NdBO<sub>3</sub> (neodymium borate) (space group R-3c), at 300 kelvin
functional: ML-r²SCAN
Γ<sub>4ph</sub> as a percentage of Γ<sub>total</sub> for heat-carrying phonons: 20.6

MnBaTe<sub>2</sub>S<sub>8</sub> (space group P1)
functional: ML-r²SCAN+U
relative change in magnetic moment per unit volumetric strain, (dM/M)/(dV/V): 0.12

K2VO2(PO4) (space group P21/c)
functional: ML-r²SCAN
phonon free energy at 100 K: 72.5 meV per atom

Al<sub>3</sub>SbP<sub>2</sub> (space group Cmc2<sub>1</sub>), vacant Sb site (Vac<sub>Sb</sub>)
functional: ML-HSE06
remark: further charges may be stable
(0/1-) level's depth below the conduction band minimum: 0.64 eV